Calculated results with some random noise added

With approximate HSE06, we obtain for an oxygen interstitial in hafnia (space group Pca2_1) (remark: the host may rearrange around O_i(+2)) a (+2/0) defect level above the top of the valence band of 0.92 eV.
Calculations on S on O's site next to S on O's site in alpha-quartz SiO2 (space group P3221) with approximate HSE06 (remark: S_O(+2) may not be converged; the host may rearrange around S_O(+2)) yield a complex binding energy (> 0 is attractive) for EF at the VBM of 0.72 eV.
With approximate HSE06, we obtain for the complex formed by silicon-site carbon and silicon-site carbon in beta-silicon nitride (space group P6_3/m) (remark: C_Si–C_Si(-4) may not be converged) a complex binding energy (> 0 is attractive) for C_Si′′ + C_Si′′ → (C_Si-C_Si)′′′′ of 1.28 eV.
With approximate HSE06, we obtain for As migration by the vacancy mechanism in BN (space group P63/mmc) (hexagonal, on N's site, paired with a vacancy of N, charge +1) an E_mig within the (0 0 1) plane of 5 eV.
With approximate r2SCAN, we obtain for Cl migration by the interstitial mechanism in GaN (space group P63mc) (wurtzite, charge +1) a migration barrier for 3D percolation of 0.77 eV.
With approximate HSE06, we obtain for the complex formed by oxygen-site fluorine and lanthanum-site zirconium in A-lanthana (remark: a level of F_O–Zr_La(-2) may be missing) a complex binding energy (> 0 is attractive) for F_O′ + Zr_La′ → (F_O-Zr_La)′′ of 0.02 eV.
Calculations on the complex formed by substitutional indium and substitutional tellurium in diamond cubic silicon (space group Fd-3m) with approximate HSE06 yield a complex binding energy (> 0 is attractive) for In_Si′ + Te_Si^{••} → (In_Si-Te_Si)^{•} of 1.47 eV.
With approximate HSE06, we obtain for the complex formed by oxygen-site fluorine and an oxygen monovacancy in rutile titania (space group P4_2/mnm) (remark: sensitive to the host's soft mode; F_O–v_O(+3) may not be converged) a complex binding energy (> 0 is attractive) for EF at midgap of 0.28 eV.
With approximate HSE06, we obtain for Hf on Y's site next to a vacancy of Y in cubic Y2O3 (space group Ia-3) a complex binding energy (> 0 is attractive) for EF at midgap of 1.37 eV.
With approximate HSE06, we obtain for chlorine hopping between interstitial positions in molybdenum disulphide (space group P6_3/mmc) (bulk 2H, 1+ charge state) an E_mig within the (0 0 1) plane of 0.33 eV.
With approximate HSE06, we obtain for the complex formed by tellurium-site nitrogen and a zinc monovacancy in cubic zinc telluride (remark: N_Te–v_Zn can rearrange into a lower defect) a (-1/-2) defect level above the top of the valence band of 0.34 eV.
Calculations on the complex formed by substitutional arsenic and substitutional germanium in diamond (carbon) with approximate HSE06 (remark: As_C–Ge_C(-1) has rearranged away from the named sites; the host may rearrange around As_C–Ge_C(-1)) yield a (+1/-1) defect level above the top of the valence band of 4.24 eV.